{"formula": "Cs12GeSe3F10", "sg": "Im-3m", "xc": "ML-HSE06", "predicted band gap [eV]": 2.88}
{"formula": "CaCeReH6", "sg": "F-43m, cubic", "xc": "ML-HSE06", "predicted band gap [eV]": 2.74}
{"formula": "GdI3", "sg": "R-3, rhombohedral", "xc": "ML-HSE06", "predicted band gap [eV]": 3.63}
{"formula": "CsRb3Cu2Br6Cl2", "sg": "P-1, triclinic", "xc": "ML-HSE06", "predicted band gap [eV]": 1.72}